Estimates, from a fitted model

Columns: ML-estimated highest phonon frequency ω_max [cm⁻¹]; ML-estimated average atomic volume [Å³]; ML-estimated total thermal conductivity [W/(m K)]; ML-estimated energy of formation [eV/atom]; ML-estimated incompressibility [gigapascals]
TiSeO | 581 17.2 4.20 -2.18 51
In<sub>4</sub>PrCs<sub>9</sub>Cl<sub>24</sub> | 324 32 0.51 -2.01 13
niobium bismuth sulfide (NbBi<sub>3</sub>S<sub>7</sub>) | 381 24 0.80 -0.54 37
cobalt lanthanum oxide (Co<sub>3</sub>LaO<sub>6</sub>) | 709 10.9 3.92 -1.94 150
neodymium cadmium bismuth oxide (Nd<sub>5</sub>Cd<sub>2</sub>Bi<sub>5</sub>O) | 229 29 1.07 -1.18 60
K-Zn-In compound KZnIn<sub>2</sub> | 188 28 5.5 -0.18 30
praseodymium yttrium oxide (PrYO<sub>3</sub>) | 599 14.8 2.38 -3.84 150
Eu<sub>2</sub>SrTeO<sub>6</sub> | 690 15.0 2.46 -2.80 90
Cu<sub>4</sub>Se<sub>5</sub>O<sub>17</sub> | 907 12.8 2.63 -0.83 45
indium lanthanum sulfide (In<sub>0.1</sub>La<sub>1.9</sub>S<sub>3</sub>) | 321 25 1.38 -2.39 75
K<sub>3</sub>OS<sub>3</sub>Cl | 917 27 0.71 -1.32 16
Cs6Na2MnH24W6O36 | 2664 13.4 1.02 -1.65 27
potassium barium phosphide (K<sub>4</sub>BaP<sub>2</sub>) | 225 35 0.92 -0.59 20
Eu<sub>3</sub>Dy<sub>2</sub>Te<sub>4</sub>F<sub>4</sub> | 276 24 1.50 -2.90 52
Cs2BaC2O6 [R-3m] | 1389 18.5 1.10 -2.21 31
Ba<sub>2</sub>FeTeO<sub>6</sub> | 726 13.5 3.96 -2.32 150
Hf(MoS<sub>4</sub>)<sub>2</sub> | 527 23 1.95 -0.78 27
potassium lithium titanium oxide (K<sub>2</sub>Li<sub>2</sub>TiO<sub>4</sub>) | 777 14.0 1.74 -2.51 50
Co3Ag5SO10 | 892 12.3 1.89 -0.94 110
IrEu<sub>2</sub>Rb<sub>2</sub>Cl<sub>10</sub> | 304 28 1.08 -2.03 19
Cu<sub>2</sub>GeMoO<sub>7</sub> | 998 13.0 2.76 -1.51 63
Nd2Sn2S7 | 346 22 1.06 -1.40 73
gadolinium europium oxide (GdEuO<sub>3</sub>) | 572 14.7 3.81 -3.62 140
Mg<sub>2</sub>As<sub>1.76</sub>P<sub>0.24</sub>O<sub>7</sub> | 1087 11.7 4.11 -2.25 110